Machine-learning estimates, not calculations

We ran ML-HSE06 hybrid DFT on the Zn_In-Ca_In complex in bixbyite diindium trioxide [Ia-3, No. 206] and found that its pair binding energy for Ca_In (q = 0) + Zn_In (q = 0) ⇌ (Ca_In-Zn_In) (q = 0) (positive if bound) is 1.09 eV.
We ran estimated HSE06 hybrid DFT on B on C's site next to F on C's site in 4H-SiC [P63mc] and found that its pair binding energy for Fermi level at the conduction band minimum (positive if bound) is 0.6 eV.
We ran ML-estimated HSE06 hybrid DFT on the Cuᵢ-Lu_Ti complex in anatase titanium(IV) oxide and found that its pair binding energy for Lu_Ti (q = -1) + Cuᵢ (q = +1) ⇌ (Lu_Ti-Cuᵢ) (q = 0) (positive if bound) is 0.11 eV.
We ran estimated HSE06 hybrid DFT on the C_Zn-C_O complex in zinc monoxide and found that its pair binding energy for Fermi level at the conduction band minimum (positive if bound) is 2.86 eV.
We ran ML-HSE06 hybrid DFT on the Ta_Be-Sc_Be complex in wurtzite beryllium monoxide [P6₃mc, No. 186] and found that its pair binding energy for Sc_Be (q = +1) + Ta_Be (q = +3) ⇌ (Sc_Be-Ta_Be) (q = +4) (positive if bound) is -2.05 eV.
When the Mnᵢ-Hᵢ complex in magnesium monoxide is calculated with estimated HSE06 hybrid DFT, the pair binding energy for Fermi level in the middle of the gap (positive if bound) is 0.22 eV.
We ran ML-HSE06 hybrid DFT on the Re_Ge-C_Ge complex in germanium and found that its pair binding energy for C_Ge (q = 0) + Re_Ge (q = +1) ⇌ (C_Ge-Re_Ge) (q = +1) (positive if bound) is 0.34 eV.
When the F_O-As_O complex in hafnon (hafnium(IV) silicate) is calculated with estimated HSE06 hybrid DFT, the pair binding energy for Fermi level in the middle of the gap (positive if bound) is 0.97 eV.
We ran estimated HSE06 hybrid DFT on Cl on S's site next to F on S's site in zinc-blende ZnS [F-43m] and found that its pair binding energy for Cl_S (q = +1) + F_S (q = -1) ⇌ (Cl_S-F_S) (q = 0) (positive if bound) is 0.81 eV.
When the Niᵢ-Li_Al complex in aluminium arsenide is calculated with ML-estimated HSE06 hybrid DFT, the pair binding energy for Li_Al (q = 0) + Niᵢ (q = +1) ⇌ (Li_Al-Niᵢ) (q = +1) (positive if bound) is 1.28 eV.
We ran surrogate HSE06 hybrid DFT on the Se_O-Be_Al complex in sapphire (aluminum(III) oxide) and found that its pair binding energy for neutral defects (positive if bound) is 2.17 eV.
When Ti on Hf's site next to interstitial Cu in HfZrO4 [Pc] (an ordered alloy) is calculated with ML-HSE06 hybrid DFT, the pair binding energy for Ti_Hf (q = 0) + Cuᵢ (q = +3) ⇌ (Ti_Hf-Cuᵢ) (q = +3) (positive if bound) is 0.56 eV.
We ran ML-estimated HSE06 hybrid DFT on Nb on Ga's site next to W on Ga's site in CuAu-I ordered InGaAs2 [P-4m2] (an ordered alloy) and found that its pair binding energy for Fermi level at the valence band maximum (positive if bound) is -0.6 eV.
We ran ML-estimated HSE06 hybrid DFT on the V_N-Sb_Si complex in beta-trisilicon tetranitride and found that its pair binding energy for neutral defects (positive if bound) is 4.6 eV.
We ran estimated HSE06 hybrid DFT on the Si_P-Cl_P complex in indium monophosphide and found that its pair binding energy for neutral defects (positive if bound) is 1.5 eV.
We ran surrogate HSE06 hybrid DFT on Cl on N's site next to Sr on Ga's site in wurtzite GaN [P63mc] and found that its pair binding energy for neutral defects (positive if bound) is 3.52 eV.